Surrogate-model predictions

A S-on-F substitution complexed with a Te-on-F substitution in Ca1 F2 (Fm-3m) was studied in ML-predicted HSE06, where its binding energy (positive if they attract) (S_F(+1) + Te_F(0) → S_F–Te_F(+1)) equals 2.96 eV. Within ML-estimated r²SCAN, migration of the F_Ti–V_Ti pair in hcp Ti (P63/mmc) is found to have a migration barrier of 1.19 eV. Within ML-estimated HSE06, a Ca-on-In substitution complexed with the Be interstitial in CuAu-I ordered InGaAs2 (P-4m2) (ordered alloy) is found to have a binding energy (positive if they attract) (Ca_In(-1) + Be_i(+2) → Ca_In–Be_i(+1)) of 0.88 eV. A Be-on-Si substitution complexed with a S-on-O substitution in low quartz (SiO2) was studied in ML-HSE06, where its binding energy (positive if they attract) (Fermi level at mid-gap) equals 1.55 eV. A Mg-on-W substitution complexed with a Sr-on-W substitution in 2H-WS2 was studied in surrogate HSE06, where its binding energy (positive if they attract) (between neutral defects) equals 1.98 eV. Within estimated HSE06, interstitial Cl next to interstitial Mn in beta-Ga2O3 (C2/m) (remark: shallow levels aren't counted) is found to have a transition level above valence band (+1/0) of 3.3 eV. Migration of the Fe interstitial in bulk 2H-WSe2 (P63/mmc) (net charge 0) was studied in ML-estimated HSE06, where its migration barrier equals 0.82 eV. Within ML-estimated HSE06, an In-on-Zr substitution complexed with a Te-on-O substitution in monoclinic ZrO2 (P21/c) (remark: shallow levels aren't counted) is found to have a transition level above valence band (+7/+5) of 0.15 eV. A Ni-on-La substitution complexed with a Sc-on-La substitution in hexagonal La2O3 (P-3m1) was studied in estimated HSE06 (remark: shallow levels aren't counted), where its transition level above valence band (0/-1) equals 1.21 eV. Within ML-HSE06, a Li-on-Zn substitution complexed with O on the Zn site in B4 ZnO is found to have a binding energy (positive if they attract) (Li_Zn(-1) + O_Zn(+2) → Li_Zn–O_Zn(+1)) of 1.4 eV. A Ta-on-Hf substitution complexed with a Ti-on-Hf substitution in baddeleyite-type HfO2 was studied in estimated HSE06, where its binding energy (positive if they attract) (Ta_Hf(+1) + Ti_Hf(0) → Ta_Hf–Ti_Hf(+1)) equals 0.08 eV. Migration of the Bi_C–V_C pair in 4H-SiC (P63mc) (singly negative) was studied in ML-r²SCAN, where its migration barrier equals 4.74 eV. Within estimated HSE06, a N vacancy complexed with the Li interstitial in c-BN (remark: shallow levels aren't counted) is found to have a transition level above valence band (+1/0) of 3.07 eV. B on Ge's site next to interstitial Na in diamond-cubic Ge (Fd-3m) was studied in surrogate HSE06, where its binding energy (positive if they attract) (Fermi level at the conduction band's bottom) equals 0.26 eV. Within ML-HSE06, a C-on-N substitution complexed with a C-on-Si substitution in beta-Si3N4 is found to have a binding energy (positive if they attract) (C_N(-1) + C_Si(-2) → C_N–C_Si(-3)) of 0.03 eV. Within estimated HSE06, a C-on-O substitution complexed with a W-on-Zr substitution in zircon (ZrSiO4) is found to have a binding energy (positive if they attract) (C_O(-2) + W_Zr(0) → C_O–W_Zr(-2)) of 0.97 eV. Within surrogate HSE06, a S-on-O substitution complexed with a Si-on-Ge substitution in α-quartz GeO2 is found to have a binding energy (positive if they attract) (S_O(+2) + Si_Ge(0) + 2 h⁺ → S_O–Si_Ge(+4)) of -0.08 eV. Within ML-HSE06, Zr on Ce's site next to interstitial F in ceria (CeO2) (Fm-3m) is found to have a binding energy (positive if they attract) (Fermi level at mid-gap) of 0.39 eV. A Pt-on-Si substitution complexed with the H interstitial in zincblende SiGe (F-43m) (ordered alloy) was studied in estimated HSE06, where its binding energy (positive if they attract) (between neutral defects) equals 1.31 eV. Within surrogate HSE06, an As-on-N substitution complexed with a Na-on-Al substitution in wurtzite AlN is found to have a binding energy (positive if they attract) (As_N(+1) + Na_Al(-1) → As_N–Na_Al(0)) of 2.4 eV. A N-on-O substitution complexed with the Fe interstitial in rutile TiO2 was studied in ML-estimated HSE06 (remark: shallow levels aren't counted), where its transition level above valence band (+8/+7) equals 0.61 eV. Within surrogate HSE06, the C interstitial complexed with the vanadium interstitial in ZB InP is found to have a binding energy (positive if they attract) (C_i(0) + vanadium_i(+2) → C_i–vanadium_i(+2)) of 1.39 eV. Within surrogate HSE06, a Sb-on-Al substitution complexed with a Si-on-Al substitution in theta-Al2O3 (C2/m) is found to have a binding energy (positive if they attract) (Sb_Al(+2) + Si_Al(+1) → Sb_Al–Si_Al(+3)) of -0.9 eV. An Ag-on-Ga substitution complexed with an As vacancy in zincblende GaAs was studied in surrogate HSE06 (remark: shallow levels aren't counted), where its transition level below conduction band (-1/-3) equals 0.03 eV.